These calculated values have been blurred a little, so none is exact.

The approximate HSE06 result for the metastable E<sub>c</sub> − ε(0/+) of Zr on Si's site next to interstitial H in α-quartz SiO2 (P3221) is 2.1 eV.
Approximate HSE06 puts the metastable E<sub>c</sub> − ε(2+/3+) for a defect pair of F substituting for O and an O vacancy (F<sub>O</sub>–V<sub>O</sub>) in hafnon (HfO<sub>4</sub>Si) at 2.97 eV.
The metastable E<sub>c</sub> − ε(2−/−) that approximate HSE06 assigns to a defect pair of Ca substituting for Zr and Sc substituting for Zr (Ca<sub>Zr</sub>–Sc<sub>Zr</sub>) in monoclinic O<sub>2</sub>Zr (No. 14) (remark: the host may rearrange around Ca_Zr–Sc_Zr(-1)) is about 3.2 eV.
Going by approximate HSE06, the metastable E<sub>c</sub> − ε(−/0) for a defect pair of Ca substituting for Hf and Si substituting for Hf (Ca<sub>Hf</sub>–Si<sub>Hf</sub>) in monoclinic HfO<sub>2</sub> (remark: the host may rearrange around Ca_Hf–Si_Hf(0)) should be about 4.26 eV.
The approximate HSE06 result for the metastable E<sub>c</sub> − ε(−/0) of an indium–oxygen divacancy (V<sub>In</sub>–V<sub>O</sub>) in bixbyite In<sub>2</sub>O<sub>3</sub> (No. 206) is 1.0 eV.
[approximate HSE06] The metastable E<sub>c</sub> − ε(−/0) for a defect pair of Ba substituting for Hf and N substituting for O (Ba<sub>Hf</sub>–N<sub>O</sub>) in m-HfO<sub>2</sub> (remark: Ba_Hf–N_O(0) has rearranged away from the named sites; the host may rearrange around Ba_Hf–N_O(0)) is about 4.15 eV.
Approximate HSE06 | Al on Ti's site next to Y on Ti's site in anatase TiO2 (I41/amd) | metastable E<sub>c</sub> − ε(−/0) | about 2.20 eV
Our approximate HSE06 estimate of the metastable E<sub>c</sub> − ε(0/+) for a defect pair of S substituting for O and a Li interstitial defect (S<sub>O</sub>–Li<sub>i</sub>) in alpha-quartz O<sub>2</sub>Si (remark: S_O–Li_i(+1) is lower with its parts further apart; the host may rearrange around S_O–Li_i(0)) is about 1.20 eV.
Going by approximate HSE06, the metastable E<sub>c</sub> − ε(−/0) for Sc on Ce's site in ceria (CeO2) (Fm-3m) should be about 2.28 eV.
The approximate HSE06 data give the metastable E<sub>c</sub> − ε(−/0) for a defect pair of Mg substituting for Ti and a Sr vacancy (Mg<sub>Ti</sub>–V<sub>Sr</sub>) in antiferrodistortive O<sub>3</sub>SrTi (remark: sensitive to the host's soft mode; the perfect host can distort, which the reference lacks; the host may rearrange around Mg_Ti–v_Sr(0)) as about 2.35 eV.
Going by approximate HSE06, the metastable E<sub>c</sub> − ε(5−/4−) for a defect pair of F substituting for O and Si substituting for La (F<sub>O</sub>–Si<sub>La</sub>) in A-type La<sub>2</sub>O<sub>3</sub> (remark: some electrons of F_O–Si_La(-5) may be the host's own; F_O–Si_La(-5) may not be converged; the host may rearrange around F_O–Si_La(-5)) should be 1.00 eV.
Result for a defect pair of Mg substituting for Al and a H interstitial defect (Mg<sub>Al</sub>–H<sub>i</sub>) in alpha-Al<sub>2</sub>O<sub>3</sub>, approximate HSE06 level, metastable E<sub>c</sub> − ε(0/+): about 8.11 eV.
Going by approximate HSE06, the metastable E<sub>c</sub> − ε(2−/−) for Ta substituting for Hf (Ta<sub>Hf</sub>) in ferroelectric orthorhombic HfO<sub>2</sub> should be about 0.71 eV.
Approximate HSE06 predicts the metastable E<sub>c</sub> − ε(4−/3−) for a defect pair of Mg substituting for Zr and Mg substituting for Zr (Mg<sub>Zr</sub>–Mg<sub>Zr</sub>) in monoclinic O<sub>2</sub>Zr to be about 3.02 eV.
System: a defect pair of N substituting for O and Ti substituting for Zr (N<sub>O</sub>–Ti<sub>Zr</sub>) in monoclinic O<sub>2</sub>Zr (No. 14); functional: approximate HSE06; metastable E<sub>c</sub> − ε(+/2+): about 2.7 eV.
